Estimates for ideal, clean interfaces

* monoclinic Nb2Se(001) covered by hexagonal C(0001): ML-estimated r²SCAN+rVV10 work of separation 0.38 J/m²
* hexagonal AlN(11-20) covered by B2 TlCl(110): ML-estimated r²SCAN+rVV10 work of separation 0.66 J/m²
* tetragonal MoO2(001) covered by body-centered cubic Mo(100): ML-estimated r²SCAN+rVV10 work of separation 3.48 J/m²
* face-centered cubic Au(111) covered by hexagonal NbAu2(11-20): ML-estimated r²SCAN+rVV10 work of separation 2.98 J/m²
* Pm-3m ZrRu(100) on P42/mnm RuO2(110): ML-estimated r²SCAN+rVV10 work of separation 6.02 J/m²
* cubic ZnAl2O4(110) covered by MAX-phase Ti2GaN(0001): ML-estimated r²SCAN+rVV10 (remark: this method failed a lab check: work of separation) work of separation 2.66 J/m²
* tetragonal BaSrTi2O6(100) [perovskite (110)] covered by tetragonal Pd4Se(100): ML-estimated r²SCAN+rVV10 (remark: this method failed a lab check: work of separation) work of separation 1.3 J/m²
* cubic CaTe(100) covered by tetragonal Y2Ge2O7(001): ML-estimated r²SCAN+rVV10 work of separation 0.77 J/m²
* cubic PbSe(110) covered by cubic GaN(110): ML-estimated r²SCAN+rVV10 work of separation 1.21 J/m²
* Cu3Au(111) on YPO4(100) (zircon structure): ML-estimated r²SCAN+rVV10 (remark: this method failed a lab check: a work of adhesion's change between two substrates) work of separation 0.73 J/m²
* Pm-3n Nb3Pt(110) on R-3m RbSmSe2(10-14): ML-estimated r²SCAN+rVV10 (remark: this method failed a lab check: work of separation) work of separation 1.78 J/m²
* Fd-3m LaPt2(100) on Fd-3m SrPd2(100): ML-estimated r²SCAN+rVV10 work of separation 3.36 J/m²